A fitted model's guesses

ML-r2SCAN+rVV10 predicts that amorphous Sb70Ge8Se22 (remark: a learned potential made the glass) has a formation energy E_f of 0.0 eV/atom.

ML-r2SCAN+rVV10 gives amorphous Hf17Se83 (at.%) (remark: a learned potential made the glass) a formation energy E_f of -0.5 eV/atom.

ML-r2SCAN+rVV10 gives amorphous (La2O3)0.333(HfO2)0.52(TiO2)0.147 (remark: a learned potential made the glass) a formation energy E_f of -3.7 eV/atom.

ML-r2SCAN+rVV10 gives 89HfO$_{2}$–11GeO$_{2}$ glass (mol%) (remark: a learned potential made the glass) a formation energy E_f of -3.5 eV/atom.

ML-r2SCAN+rVV10 gives amorphous (ZrO2)0.895(Ta2O5)0.061(Al2O3)0.044 (remark: a learned potential made the glass) a formation energy E_f of -3.6 eV/atom.

ML-r2SCAN+rVV10 predicts that amorphous (Ga2O3)0.786(HfO2)0.214 (remark: a learned potential made the glass) has a formation energy E_f of -2.2 eV/atom.

ML-r2SCAN+rVV10 gives amorphous Ge53As38Se9 (at.%) (remark: a learned potential made the glass) a formation energy E_f of 0.1 eV/atom.

ML-r2SCAN+rVV10 predicts that amorphous (SiO2)0.87(TiO2)0.093(Li2O)0.036 (remark: a learned potential made the glass) has a formation energy E_f of -3.0 eV/atom.

ML-r2SCAN+rVV10 gives amorphous Si0.63B0.29Al0.08O1.044N0.514 (remark: a learned potential made the glass) a formation energy E_f of -2.2 eV/atom.

ML-r2SCAN+rVV10 gives amorphous C40H34Si26 (1.958 g/cm3) (remark: a learned potential made the glass) a formation energy E_f of 0.1 eV/atom.

ML-r2SCAN+rVV10 gives amorphous (ZnO)0.758(In2O3)0.168(Al2O3)0.075 (remark: a learned potential made the glass) a formation energy E_f of -1.8 eV/atom.

ML-r2SCAN+rVV10 gives amorphous (Al2O3)0.386(B2O3)0.189(BaO)0.236(SiO2)0.189 (remark: a learned potential made the glass) a formation energy E_f of -3.1 eV/atom.

ML-r2SCAN+rVV10 predicts that amorphous Ge19Se79S2 (at.%) (remark: a learned potential made the glass) has a formation energy E_f of -0.1 eV/atom.

ML-r²SCAN predicts that amorphous W45Mo11B22P22 (at.%) (remark: a learned potential made the glass) has a formation energy E_f of 0.0 eV/atom.

ML-r2SCAN+rVV10 predicts that amorphous Si71P18Al11 oxide (remark: a learned potential made the glass) has a formation energy E_f of -2.9 eV/atom.

ML-r2SCAN+rVV10 predicts that amorphous (HfO2)0.5(TiO2)0.48(La2O3)0.02 (remark: a learned potential made the glass) has a formation energy E_f of -3.5 eV/atom.